Estimates for ideal, clean interfaces

the Ti2GaC(0001) [P63/mmc]/GaN(110) [F-43m] interface was studied in ML-r2SCAN+rVV10 (remark: this method failed a lab check: work of separation), where its work of separation equals 3.58 J/m².
Within ML-r2SCAN+rVV10, the YbSi2(11-21) [P6/mmm]/MgV2O6(10-1) [C2/m] interface (remark: this method failed a lab check: work of separation) is found to have a work of separation of 1.32 J/m².